These calculated values have been blurred a little, so none is exact.

What does approximate r2SCAN (Ansatz, on a learned potential's structure, coarse mesh) give for the grain boundary segregation energy per defect of a Σ5(310) grain boundary in Cu, second form, with C in hole 2? 0.19 eV.
Note on a Σ3(112) grain boundary in Mo with N in hole 1: grain boundary segregation energy per defect with approximate DFT-r2SCAN is about -1.48 eV.
Property: grain boundary segregation energy per defect; system: a Σ13(134) grain boundary in Rh with Si in hole 1; approximate DFT-r2SCAN value: -1.48 eV.
Estimated grain boundary segregation energy per defect for the N-doped Co Σ9(221) grain boundary (interstitial site 1) (approximate r2SCAN (VASP)): about -0.60 eV.
For a Σ19(331) boundary in iridium with phosphorus occupying interstitial position 1, the grain boundary segregation energy per defect expected from approximate LDA (VASP, on a learned potential's structure) is -2.4 eV.
For the grain boundary segregation energy per defect for a Σ11(332) grain boundary in Cu with C at interstitial site 1 (2-fold supercell), the approximate r2SCAN (Ansatz, on a learned potential's structure, coarse mesh) value is -1.22 eV.
Evaluating the grain boundary segregation energy per defect for a Σ13(134) grain boundary in Cu with S in hole 1 and C in hole 2 and O for its roomy atom with approximate r2SCAN (Ansatz, relaxing) gives -1.2 eV.
The approximate DFT-r2SCAN grain boundary segregation energy per defect for a Σ17(530) grain boundary in Mo with O in hole 1 is -2.4 eV.
We report the approximate r2SCAN (VASP, on a learned potential's structure, cutoff ev: 450, mesh ang: 32) grain boundary segregation energy per defect for a Σ5(210) grain boundary in copper with carbon atoms occupying interstices 1 and 2 as about -0.70 eV.
Using approximate r2SCAN (Ansatz, on a learned potential's structure, mesh ang: 32), we find that the grain boundary segregation energy per defect for a Σ19(331) grain boundary in Cu with O in hole 1 and S for its tight atom is -0.72 eV.
At the approximate r2SCAN (Ansatz, relaxing) level, the grain boundary segregation energy per defect for the Σ27(115) boundary of Cu co-doped with C (interstitial site 1) and S (large-volume substitutional site) is -0.5 eV.
When a Σ11(113) grain boundary in Mo with C in hole 3 is treated with approximate DFT-r2SCAN, the grain boundary segregation energy per defect is -1.4 eV.
According to approximate DFT-r2SCAN, the grain boundary segregation energy per defect for a Σ11(113) grain boundary in rhodium with nitrogen occupying interstitial position 1 equals about -0.30 eV.
The grain boundary segregation energy per defect for the Cu Σ7(123) GB with an interstitial S atom at site 1 (2× supercell), according to approximate DFT-r2SCAN, is about -1.00 eV.
